Approximate values from a learned model for real and hypothetical materials (not calculations).

compound; space group; theory; result
Ca5Ga3Sn2Au10; P3m1; ML-r2SCAN; unscreened plasma frequency 3.9 eV
Ti3Fe4Ge12Ru4Os4Sn3; Amm2; ML-r2SCAN; predicted energy band gap 0.0 eV